Compound; Theory; Remark; Ideal work of separation (W_sep) [J/m2]
LiAlGe(110)/MgWO4(110) junction; ML-r2SCAN+rVV10; this method failed a lab check; 0.92